Machine-learning estimates, not calculations

monoclinic HfO2 (P21/c), Ca on Hf's site next to interstitial vanadium (V, which isn't a vacancy)
functional: estimated DFT-HSE06
binding energy (positive if they attract) (Ca_Hf(-2) + vanadium_i(+3) → Ca_Hf–vanadium_i(+1)): 2.02 eV